Properties predicted by machine learning for real and hypothetical materials (not calculations):

Calculations on Sr on Zr's site in SrZr2TeO8 (space group Cmmm) with ML-r2SCAN with HSE06 band edges (remark: further charges may be stable) yield a (0/1-) level relative to the valence band maximum of 1.02 eV.
Calculations on Co_Cu in CsLu2CuS4 (space group #63) with ML-DD-RSH-CAM (remark: further charges may be stable) yield a (0/1-) level relative to the valence band maximum of 3.25 eV.
Calculations on Li_Be in BeCN2 (space group #122) with ML-r2SCAN with HSE06 band edges (remark: further charges may be stable) yield a (0/1-) level relative to the valence band maximum of 1.27 eV.
Calculations on interstitial O in SrCaSc2O5 (space group C2/m) with ML-HSE06 hybrid DFT (remark: further charges may be stable) yield a (0/1-) level relative to the valence band maximum of 2.06 eV.
Calculations on C_O in β-CaB4O7 with ML-HSE06 hybrid DFT (remark: further charges may be stable) yield a (0/1-) level relative to the valence band maximum of 2.84 eV.
With ML-HSE06 hybrid DFT, we obtain for Nb_Hf in Tl2HfSe3 (space group #11) (remark: further charges may be stable) a (0/1-) level relative to the valence band maximum of 0.66 eV.
Calculations on N on O's site in Ca2Nb2O7 (space group P21) with ML-HSE06 hybrid DFT (remark: further charges may be stable) yield a (0/1-) level relative to the valence band maximum of 1.90 eV.
With ML-r2SCAN with HSE06 band edges, we obtain for N_S in Au2S (space group #96) (remark: further charges may be stable) a (0/1-) level relative to the valence band maximum of 0.58 eV.
Calculations on Al_Ca in Ca3Al2As2P2 (space group #58) with ML-r2SCAN+rVV10 with HSE06 band edges (remark: further charges may be stable) yield a (0/1-) level relative to the valence band maximum of 1.39 eV.
With ML-DD-RSH-CAM, we obtain for C on As's site in As2S3 (space group P21/c) (remark: further charges may be stable) a (0/1-) level relative to the valence band maximum of 1.37 eV.
With ML-HSE06 hybrid DFT, we obtain for V_N in SiN (space group #194) (remark: further charges may be stable) a (0/1-) level relative to the valence band maximum of 2.16 eV.
Calculations on Li on Mg's site in Bi2Mg4O9 (space group P-3c1) with ML-r2SCAN with HSE06 band edges (remark: further charges may be stable) yield a (0/1-) level relative to the valence band maximum of 1.16 eV.
With ML-HSE06 hybrid DFT, we obtain for O_F in TlMgF3 fluoroperovskite (remark: further charges may be stable) a (0/1-) level relative to the valence band maximum of 2.11 eV.
With ML-r2SCAN with HSE06 band edges, we obtain for C on Bi's site in Bi2O3 (space group Pccn) (remark: further charges may be stable) a (0/1-) level relative to the valence band maximum of 2.24 eV.
Calculations on C_Gd in Cs2GdScS4 (space group #164) with ML-r2SCAN with HSE06 band edges (remark: further charges may be stable) yield a (0/1-) level relative to the valence band maximum of 1.81 eV.
With ML-r2SCAN+rVV10 with HSE06 band edges, we obtain for Ta_W in WS2 (space group #194) (remark: further charges may be stable) a (0/1-) level relative to the valence band maximum of 0.09 eV.
Calculations on Mn on Mg's site in MgInAsSe (space group R3m) with ML-HSE06 hybrid DFT (remark: further charges may be stable) yield a (0/1-) level relative to the valence band maximum of 1.65 eV.
With ML-DD-RSH-CAM, we obtain for V_O in CsS2AtO8 (space group #12) (remark: further charges may be stable) a (0/1-) level relative to the valence band maximum of 4.50 eV.
Calculations on V_Li in NaLi3TiO4 (space group #88) with ML-r2SCAN with HSE06 band edges (remark: further charges may be stable) yield a (0/1-) level relative to the valence band maximum of 1.44 eV.
With ML-r2SCAN with HSE06 band edges, we obtain for Mn_Al in ZnAlON (space group #26) (remark: further charges may be stable) a (0/1-) level relative to the valence band maximum of 2.51 eV.
Calculations on Ta_Zr in ZrO2 (space group #29) with ML-PBE0 (remark: further charges may be stable) yield a (0/1-) level relative to the valence band maximum of 5.30 eV.
Calculations on O_i in Tl3HSe2O8 (space group #12) with ML-HSE06 hybrid DFT (remark: further charges may be stable) yield a (0/1-) level relative to the valence band maximum of 1.82 eV.
With ML-r2SCAN with HSE06 band edges, we obtain for Cr_Ga in ordered In0.5Ga0.5P (space group #115) (remark: further charges may be stable) a (0/1-) level relative to the valence band maximum of 0.95 eV.
With ML-DD-RSH-CAM, we obtain for H_i in stibiocolumbite (NbSbO4) (remark: further charges may be stable) a (0/1-) level relative to the valence band maximum of 3.77 eV.